Machine-learning estimates, not calculations

formula & system & method & remark & ε(0/-2) above the valence band maximum [eV] \\
\hline
monoclinic HfO2 & interstitial Be atom and one Be atom in place of a host Hf atom side by side & ML-HSE06 & shallow levels aren't counted & 5.05 \\